AgYGe [No. 187] was studied in ML-r2SCAN, where its bulk modulus B equals 86 GPa. Within ML-r2SCAN, V12Ga3Si [Pmmm] is found to have an energy of the lowest-lying plasmon of 20 eV. Mg₂TeI₂ [No. 166] was studied in ML-r2SCAN+rVV10, where its net magnetization equals 0.00 μ_B/atom. Within ML-r2SCAN, MnW₆Nb₂ [No. 164] is found to have a maximum atomic magnetic moment μ_max of 2.8 μB. Bi₃LuO₆ [No. 148] was studied in ML-r2SCAN, where its maximum polar-mode LO frequency ω_LO equals 613 cm^-1. A neutral chromium vacancy in Cr₂Pd₄YCa [No. 187] (Cr-rich conditions) was studied in ML-r2SCAN, where its unrelaxed formation energy E_f equals 1.3 eV. Ba3Zn3In8 [Immm] was studied in ML-r2SCAN, where its single-crystal elastic constant C13 equals 23 GPa. Within ML-r2SCAN, SrCo2Sb2O [P4/mmm] is found to have a modulus of the electron spin polarization P(E_F) of 1 %.